ML-r2SCAN+rVV10 predicts that cubic RuSi(110) grown on monoclinic Cu2SnS3(010) (remark: this method failed a lab check) has an ideal work of separation (W_sep) of 1.9 J m⁻².
ML-r2SCAN+rVV10 with HSE06 band edges gives Pt(001) on Zr-ended CaZrO3(010) (orthorhombic perovskite structure) an electron Schottky barrier of 3.0 eV.
ML-r2SCAN+rVV10 predicts that ReIr21OsO28 (Pm) has a predicted band gap of 0.0 eV.
ML-r2SCAN+U+rVV10 predicts that a (010) slab of NaW(O2)Cl5 (Fmm2) has an ionisation energy of 7.5 eV.
ML-HSE predicts that a-Si-Ti-Ta-O-N (cation ratio Si:Ti:Ta = 89:9:2, N/(N+O) = 0.06) (remark: a learned potential made the glass) has a predicted band gap Eg including band-tail states of 4.1 eV.
ML-r2SCAN with HSE06 band edges gives c-BN(110) covered by CaBi2 (remark: this method failed a lab check) an electron Schottky barrier of 2.0 eV.
ML-DD-RSH-CAM gives the point defect Ti(Dy) in NaDySe2 (R-3m) (remark: further charges may be stable; 4f levels left out) an ε(0/-1) − Ev of 2.1 eV.
ML-r2SCAN+rVV10 gives amorphous Zr65Sr35 oxide (remark: a learned potential made the glass) a mass density ρm of 5.0 g/cc.
ML-r2SCAN with HSE06 band edges gives the point defect F(O) in BaGeTeO6 (P312) (remark: further charges may be stable) an ε(+1/0) − Ev of 3.8 eV.
ML-r2SCAN+D3 predicts that amorphous Ge-Se-Te (42 at.% Se and 14 at.% Te, balance Ge) (remark: a learned potential made the glass) has an energy of formation of -0.1 eV atom⁻¹.
ML-r2SCAN with HSE06 band edges gives the point defect Cr(Cu) in CuBS2 (I-42d) (remark: further charges may be stable) an ε(+1/0) − Ev of 1.1 eV.
ML-r²SCAN gives In7AlAs8 (F-43m) an incompressibility of 59 GPa.
ML-r2SCAN+rVV10 gives amorphous lanthanum titanium oxide (La0.55Ti0.45O1.725) (remark: a learned potential made the glass) a mass density ρm of 5.4 g/cc.
ML-r²SCAN predicts that amorphous indium gallium tin zinc oxide (In0.57Ga0.17Sn0.14Zn0.12O1.51) (remark: a learned potential made the glass) has a static dielectric constant of 15.
ML-r²SCAN predicts that InGa3Cu3WO12 (P21/m) has a predicted band gap of 1.2 eV.
ML-r²SCAN predicts that LaAu2SiP (I4mm) has a shear modulus of 44 GPa.
ML-r²SCAN gives amorphous Si62Sr23Ta15 oxide (remark: a learned potential made the glass) an energy of formation of -3.0 eV atom⁻¹.
ML-r²SCAN predicts that amorphous Fe-B-Hf (21 at.% B and 12 at.% Hf, balance Fe) (remark: a learned potential made the glass) has a formation energy E_f of 0.0 eV atom⁻¹.
ML-r²SCAN gives Th3PN3 (R-3) a me* of 0.6 m_e.
ML-r²SCAN predicts that the (201) surface of Ir3GaAl3Ge2 (C2) has a surface energy of 1.5 J m⁻².
ML-r2SCAN+rVV10 with HSE06 band edges predicts that the point defect Br(Se) in CuGa3P2Se2 (C2) (in the growth that favours it most) (remark: further charges may be stable) has an E_form (EF at midgap) of 1.3 eV.
ML-r2SCAN+rVV10 predicts that the Ag(100)–ML WSe2 interface has an unrelaxed work of adhesion of 0.7 J m⁻².
ML-r²SCAN gives Ta and Ca on each other's sites in CaTa2O6 (P42/mnm) (charge: 0) a formation energy of a pair of neighbouring anti-site defects of 1.3 eV.
ML-r²SCAN predicts that amorphous Ti13Zr31Hf33B23 (remark: a learned potential made the glass; the modulus is about 15% above a fully relaxed glass's) has a Young's modulus of elasticity of 104 GPa.